Surrogate-model predictions

Q: What does ML-r²SCAN+rVV10 give for the trigonal GeO₂(101̄1)/rhombohedral AlF₃(101̄4) interface?
A: The interfacial work of separation is 1.12 J/m².

Q: What does ML-r²SCAN+rVV10 give for the tetragonal CrO₂(100)/tetragonal TmOI(001) interface (remark: this method failed a lab check: work of separation)?
A: The interfacial work of separation is 0.28 J/m².

Task: estimate the ML-r²SCAN+rVV10 result for the B32 LiGa(111)/fcc Cu(110) interface.
Answer: interfacial work of separation 2 J/m²

Q: What does ML-r²SCAN+rVV10 give for the hexagonal WC(112̄0)/monoclinic Cu₂GeS₃(010) interface (remark: this method failed a lab check: work of separation)?
A: The interfacial work of separation is 2.94 J/m².

Task: estimate the ML-r²SCAN+rVV10 result for the 3C-Ag(110)/orthorhombic V₃B₄(001) interface.
Answer: interfacial work of separation 3.03 J/m²

Task: estimate the ML-r²SCAN+rVV10 result for Ta(110) on TaN-ended Ta2N(11−21) (ε-Fe2N structure) (remark: this method has passed no lab check, and failed one on pairs that react).
Answer: interfacial work of separation 4.59 J/m²

Task: estimate the ML-r²SCAN+rVV10 result for the Cu(111)/BaWO₄(001) (scheelite type) interface (remark: this method failed a lab check: a work of adhesion's change between two substrates).
Answer: interfacial work of separation 0.58 J/m²

Task: estimate the ML-r²SCAN+rVV10 result for the TiSi₂(010) [Fddd]/hexagonal Ru(0001) interface.
Answer: interfacial work of separation 4.6 J/m²

Q: What does ML-r²SCAN+rVV10 give for the cubic Co₂MnSi(111)/cubic TiRu(111) interface?
A: The interfacial work of separation is 4.45 J/m².

Q: What does ML-r²SCAN+rVV10 give for the cubic LuRh₂(110)/hexagonal Ru(101̄1) interface?
A: The interfacial work of separation is 4.47 J/m².

Q: What does ML-r²SCAN+rVV10 give for the cubic ScAl₃(100)/cubic CaTe(100) interface (remark: this method failed a lab check: work of separation)?
A: The interfacial work of separation is 0.52 J/m².

Task: estimate the ML-r²SCAN+rVV10 result for the oP₁₀-CrB₄(100)/tetragonal Si₃Ge(210) [diamond structure (310)] interface (remark: this method failed a lab check: work of separation).
Answer: interfacial work of separation 3.74 J/m²

Task: estimate the ML-r²SCAN+rVV10 result for Fd-3m Ti2C(111) on R-3m HgIn(10-14).
Answer: interfacial work of separation 2.81 J/m²

Task: estimate the ML-r²SCAN+rVV10 result for Ga(010) on Pd-ended PdCoO2(0001) (delafossite structure) (remark: this method has passed no lab check, and failed one on pairs that react).
Answer: interfacial work of separation 4.11 J/m²

Task: estimate the ML-r²SCAN+rVV10 result for the bcc Cr(110)/orthorhombic BaPd(010) interface.
Answer: interfacial work of separation 1.82 J/m²

Task: estimate the ML-r²SCAN+rVV10 result for the A15 W(100)/t-ZrO₂(100) interface (remark: this method failed a lab check: work of separation).
Answer: interfacial work of separation 2.5 J/m²

Q: What does ML-r²SCAN+rVV10 give for the 3C-Ag(111)/CaCu5-type YCo₅(101̄0) interface?
A: The interfacial work of separation is 2.63 J/m².

Task: estimate the ML-r²SCAN+rVV10 result for the Pd(001)/PtSi(011) (MnP type) interface (remark: this method has passed no lab check, and failed one on pairs that react).
Answer: interfacial work of separation 3.87 J/m²

Task: estimate the ML-r²SCAN+rVV10 result for the hexagonal LiPd(101̄1)/hexagonal YSi₂(101̄1) interface.
Answer: interfacial work of separation 2.18 J/m²

Task: estimate the ML-r²SCAN+rVV10 result for the β-DyH₂(111)/cubic Laves phase PrMg₂(110) interface.
Answer: interfacial work of separation 1.42 J/m²

Task: estimate the ML-r²SCAN+rVV10 result for the orthorhombic ScGe(010)/tetragonal CrO₂(101) interface.
Answer: interfacial work of separation 3.38 J/m²

Task: estimate the ML-r²SCAN+rVV10 result for the 3C-Ag(111)/cubic LaSn₃(111) interface.
Answer: interfacial work of separation 1.6 J/m²

Task: estimate the ML-r²SCAN+rVV10 result for the Co(0001)/SiO₂(110) (rutile structure) interface (remark: this method failed a lab check: a work of adhesion's change between two substrates).
Answer: interfacial work of separation 1.16 J/m²

Task: estimate the ML-r²SCAN+rVV10 result for the hexagonal Ta₄AlC₃(0001)/trigonal Tm₂O₂S(0001) interface (remark: this method failed a lab check: work of separation).
Answer: interfacial work of separation 2.41 J/m²